Q: What does ML-DFT-r2SCAN give for an orthorhombic Y2Si2SnSe2S7O6(210) slab (space group No. 62) (from the bulk band edges)?
A: The VBM depth below vacuum is 6.5 eV.

Task: estimate the ML-DFT-HSE06 result for a trigonal CaCd2Sb2(0001) slab (space group No. 164) (from the bulk band edges).
Answer: VBM depth below vacuum 4.2 eV

Q: What does ML-DFT-r2SCAN give for the (001) surface of MgZn7Rh8F48 (space group P1) (from the bulk band edges)?
A: The VBM depth below vacuum is 8.6 eV.

Q: What does ML-r²SCAN+rVV10 give for the (100) surface of Ba6Te2Se3S (space group C2/m) (from the bulk band edges)?
A: The VBM depth below vacuum is 4.6 eV.

Task: estimate the ML-r²SCAN+rVV10 result for the (10-12) surface of In3Pa2Br9 (space group P63/mmc) (from the bulk band edges).
Answer: VBM depth below vacuum 4.6 eV

Q: What does ML-DFT-HSE06 give for an orthorhombic Sc2S3(001) slab (space group No. 70) (from the bulk band edges)?
A: The VBM depth below vacuum is 5.9 eV.

Q: What does ML-DFT-HSE06 give for the (110) surface of Sc4SnPtO10 (space group Pnnm) (from the bulk band edges)?
A: The VBM depth below vacuum is 7.1 eV.

Task: estimate the ML-DFT-r2SCAN result for the (110) surface of MgO (space group Fm-3m) (from the bulk band edges).
Answer: VBM depth below vacuum 5.6 eV